# Neural-network predictions for possibly hypothetical materials (not simulated directly)

[ML-r²SCAN] Mg₃P₂ in P4₂/nmc: ΔEf = -0.80 eV per atom
[ML-r²SCAN] ZrIrPt2 in R-3: ΔEf = -0.93 eV per atom
[ML-r²SCAN] Ti₄N₂SAs in I4/mmm: ΔEf = -1.54 eV per atom
[ML-r²SCAN+rVV10] K₃AgSnSe₄ in P1: ΔEf = -0.98 eV per atom
[ML-r²SCAN+rVV10] MgZr₄Fe₄Ag₂Pb₄Sn in P-1: ΔEf = -0.12 eV per atom
[ML-r²SCAN] Na2Pd3Sb4 in I4/mmm: ΔEf = -0.42 eV per atom
[ML-r²SCAN+rVV10] La₃MgF₃ in P2₁/m: ΔEf = -2.51 eV per atom
[ML-r²SCAN] YScPt2Sb2 in Pm: ΔEf = -1.33 eV per atom